Machine-learning estimates, not calculations

surrogate HSE gives Mn_i migration in Cu2O (copper(I) oxide) (space group Pn-3m) (cuprite, q = +3) a migration barrier of 0.51 eV.

surrogate HSE gives vacancy-assisted diffusion of substitutional carbon on germanium sites in GeO2 (germania) (space group P4_2/mnm) (rutile, q = -4) a migration barrier of 2.85 eV.

surrogate HSE predicts that vacancy-assisted diffusion of substitutional cadmium on gallium sites in GaN (gallium nitride) (q = -4) has a migration barrier of 2.23 eV.

surrogate r²SCAN gives Se migration by the vacancy mechanism in HfSiO4 (space group I41/amd) (zircon-type, on O's site, paired with a vacancy of O, charge +2) a migration barrier of 3.1 eV.

estimated HSE predicts that Sn_i migration in CdTe (cadmium telluride) (q = 0) has a migration barrier of 0.64 eV.

surrogate r²SCAN gives Be_i migration in LaAlO3 (LAO) (space group R-3c) (rhombohedral, q = +2) a migration barrier of 1.33 eV.

ML-estimated HSE predicts that Ta_i migration in ZrSiO4 (zirconium silicate) (space group I4_1/amd) (zircon-type, q = +3) has a migration barrier of 1.03 eV.

ML-HSE predicts that Co migration by the interstitial mechanism in Sc2O3 (space group Ia-3) (bixbyite, charge +2) has a migration barrier of 1.5 eV.

surrogate r²SCAN gives Sn migration by the vacancy mechanism in ZnTe (space group F-43m) (zinc-blende, on Zn's site, paired with a vacancy of Zn, charge 0) a migration barrier of 1.51 eV.

surrogate r²SCAN gives Pt_i migration in ZrO2 (zirconium dioxide) (space group P2_1/c) (monoclinic, q = +4) a migration barrier of 3.05 eV.

surrogate r²SCAN predicts that interstitial vanadium diffusion in Y2O3 (yttria) (space group Ia-3) (bixbyite, q = +3) has a migration barrier of 1.96 eV.

estimated r²SCAN predicts that Mg_i migration in ordered Hf0.5Zr0.5O2 (space group Pc) (ordered ferroelectric, q = 0) has a migration barrier of 1.6 eV.

estimated r²SCAN predicts that vacancy-assisted diffusion of substitutional calcium on copper sites in Cu (copper) has a migration barrier of 0.96 eV.

ML-estimated r²SCAN predicts that vacancy-assisted diffusion of substitutional phosphorus on arsenic sites in AlAs (aluminum arsenide) (q = +3) has a migration barrier of 2.11 eV.

ML-estimated HSE predicts that La migration by the vacancy mechanism in GaSb (space group F-43m) (zinc-blende, on Ga's site, paired with a vacancy of Ga, charge +3) has a migration barrier of 2.16 eV.

ML-estimated HSE gives Co_i migration in GaP (gallium phosphide) (q = +1) a migration barrier of 0.7 eV.